Machine-learning estimates, not calculations

estimated DFT-HSE06 predicts that interstitial K next to interstitial Ni in 4H-SiC [P63mc] (remark: shallow levels aren't counted) has a charge-state transition level (2+/+) referenced to the VBM of 0.55 eV.
estimated DFT-r2SCAN predicts that Bi migration by the interstitial mechanism in GeO2 [P3121] (α-quartz, charge -1) has a migration barrier of 0.83 eV.
surrogate DFT-HSE06 gives a F–N defect pair (F_{O}–Nᵢ) in sapphire (Al₂O₃) (remark: shallow levels aren't counted) a charge-state transition level (3+/2+) referenced to the VBM of 1.09 eV.
surrogate DFT-HSE06 gives As on C's site next to Zn on C's site in C [Fd-3m] (remark: shallow levels aren't counted) a charge-state transition level (0/−) referenced to the VBM of 2.58 eV.
surrogate DFT-HSE06 gives a Mo–vacancy defect pair (MoGa–VGa) in ZB GaAs a pair binding energy ((Mo_{Ga}–V_{Ga})⁻ from Mo_{Ga}⁺ + V_{Ga}²⁻, energy cost of separating the pair) of 1.24 eV.
estimated DFT-HSE06 gives a Cu–N defect pair (Cu_{Hf}–Nᵢ) in HfO₂ [Pca2₁] a pair binding energy ((Cu_{Hf}–Nᵢ)⁴⁻ from Cu_{Hf}³⁻ + Nᵢ⁻, energy cost of separating the pair) of -0.02 eV.
estimated DFT-r2SCAN predicts that V_{In}-mediated Na_{In} diffusion in zinc-blende InP (5- charge state) has a migration barrier of 1.69 eV.
estimated DFT-HSE06 predicts that a Hf–W defect pair (HfMo–WMo) in 2H-MoS₂ [P6₃/mmc] (remark: shallow levels aren't counted) has a charge-state transition level (−/2−) referenced to the VBM of 0.61 eV.
ML-DFT-HSE06 predicts that Lu on Ga's site next to interstitial O in InGaZnO4 [P2/m] (an ordered alloy) has a pair binding energy ((Lu_{Ga}–Oᵢ)⁰ from Lu_{Ga}⁰ + Oᵢ⁰, energy cost of separating the pair) of 0.31 eV.
surrogate DFT-HSE06 predicts that Tiᵢ diffusion in β-Si₃N₄ (1+ charge state) has a migration barrier of 0.83 eV.
ML-DFT-r2SCAN predicts that Asᵢ diffusion in rutile SnO₂ (1+ charge state) has a migration barrier of 0.73 eV.
surrogate DFT-HSE06 gives a Ga–Re defect pair (GaHf–ReSi) in hafnon (HfSiO₄) (remark: shallow levels aren't counted) a charge-state transition level (2+/+) referenced to the VBM of 2.59 eV.